Estimates for ideal, clean interfaces

According to estimated r2SCAN+rVV10, Ba(110) deposited on Sr-terminated SrSnO3(010) (remark: this method failed a lab check: a work of adhesion's change between two substrates) has an interfacial work of separation of 1.07 J/m^2.

At the estimated r2SCAN+rVV10 level, K2Se(111) covered by ZrMo2(111) (remark: this method failed a lab check: work of separation) shows an interfacial work of separation of 1.33 J/m^2.

According to estimated r2SCAN+rVV10, I4/mmm TaNi2(001) on P6222 NbSi2(10-10) has an interfacial work of separation of 4.59 J/m^2.

According to estimated r2SCAN+rVV10, Ba3In2O6(001) covered by Co2MnAl(100) (remark: this method failed a lab check: work of separation) has an interfacial work of separation of 1.65 J/m^2.

According to estimated r2SCAN+rVV10, InTaO4(010) covered by Ti3O(10-10) (remark: this method failed a lab check: work of separation) has an interfacial work of separation of 3.31 J/m^2.

According to estimated r2SCAN+rVV10, TiAl(101) deposited on V-terminated VB2(0001) (remark: this method has passed no lab check, and failed one on pairs that react) has an interfacial work of separation of 4.55 J/m^2.

At the estimated r2SCAN+rVV10 level, rhombohedral GeTe(11-20) covered by TiRe(111) (remark: this method failed a lab check: work of separation) shows an interfacial work of separation of 3.3 J/m^2.

At the estimated r2SCAN+rVV10 level, SrCl2(110) covered by Ni2Ge(100) (remark: this method failed a lab check: work of separation) shows an interfacial work of separation of 0.65 J/m^2.

According to estimated r2SCAN+rVV10, Cd2GeAs4(001) covered by Ta5B6(010) (remark: this method failed a lab check: work of separation) has an interfacial work of separation of 2.02 J/m^2.

At the estimated r2SCAN+rVV10 level, Th(100) covered by ScPt3(100) shows an interfacial work of separation of 4.4 J/m^2.

At the estimated r2SCAN+rVV10 level, SiO2(001) (P41212) covered by Nb5Te4(100) (remark: this method failed a lab check: work of separation) shows an interfacial work of separation of 1.06 J/m^2.

According to estimated r2SCAN+rVV10, P63/mcm Zr5Ge3(0001) on R-3m KNdS2(0001) (remark: this method failed a lab check: work of separation) has an interfacial work of separation of 0.77 J/m^2.

At the estimated r2SCAN+rVV10 level, LaSeF(0001) covered by Pt2Te3(0001) (remark: this method failed a lab check: work of separation) shows an interfacial work of separation of 0.5 J/m^2.

According to estimated r2SCAN+rVV10, Pd3P2S8(0001) covered by Nb4O5(201) (remark: this method failed a lab check: work of separation) has an interfacial work of separation of 1.58 J/m^2.

According to estimated r2SCAN+rVV10, P-3m1 SrMg2Sb2(0001) on P63/mmc K3Bi(10-10) has an interfacial work of separation of 0.48 J/m^2.

According to estimated r2SCAN+rVV10, Sc2C(10-10) covered by YSi(001) has an interfacial work of separation of 1.64 J/m^2.

At the estimated r2SCAN+rVV10 level, CuInSe2(101) covered by Ac(111) (remark: this method failed a lab check: work of separation) shows an interfacial work of separation of 1.9 J/m^2.

At the estimated r2SCAN+rVV10 level, Pt(111) covered by Pt3Ge(112) shows an interfacial work of separation of 3.27 J/m^2.

According to estimated r2SCAN+rVV10, Ag(001) on Ca-ended CaSnO3(010) (orthorhombic perovskite structure) (remark: this method failed a lab check: a work of adhesion's change between two substrates) has an interfacial work of separation of 0.75 J/m^2.

At the estimated r2SCAN+rVV10 level, NdMg2(111) covered by VB(001) shows an interfacial work of separation of 3.12 J/m^2.

According to estimated r2SCAN+rVV10, Pnma LaFeO3(110) on Pnma LaBO3(011) has an interfacial work of separation of 1.31 J/m^2.

According to estimated r2SCAN+rVV10, P21212 Pd7Se4(010) on P63/mmc Cd(0001) has an interfacial work of separation of 1.95 J/m^2.

At the estimated r2SCAN+rVV10 level, Na2O(111) covered by CrB(111) (remark: this method failed a lab check: work of separation) shows an interfacial work of separation of 0.63 J/m^2.

According to estimated r2SCAN+rVV10, TiGa3(112) covered by Co2Si(001) has an interfacial work of separation of 3.17 J/m^2.

At the estimated r2SCAN+rVV10 level, YNiSb(110) covered by Mo(110) (remark: this method failed a lab check: work of separation) shows an interfacial work of separation of 3.39 J/m^2.

According to estimated r2SCAN+rVV10, ErAs(100) covered by Hf3Si2(100) has an interfacial work of separation of 2.07 J/m^2.

At the estimated r2SCAN+rVV10 level, Fm-3m Ni(100) on R-3 BaSnF6(10-10) (remark: this method failed a lab check: work of separation) shows an interfacial work of separation of 0.5 J/m^2.

According to estimated r2SCAN+rVV10, AlSb(110) covered by PdHg(101) (remark: this method failed a lab check: work of separation) has an interfacial work of separation of 1.23 J/m^2.

According to estimated r2SCAN+rVV10, P42/mnm V8N(110) on Amm2 KNbO3(010) (remark: this method failed a lab check: work of separation) has an interfacial work of separation of 2.24 J/m^2.

At the estimated r2SCAN+rVV10 level, Au(100) covered by BaNb7O9(001) shows an interfacial work of separation of 1.49 J/m^2.

According to estimated r2SCAN+rVV10, Cr3C2(100) covered by NiAs(10-11) has an interfacial work of separation of 3.43 J/m^2.

At the estimated r2SCAN+rVV10 level, In2Ge2O7(110) covered by TiAl3(001) (remark: this method failed a lab check: work of separation) shows an interfacial work of separation of 2.63 J/m^2.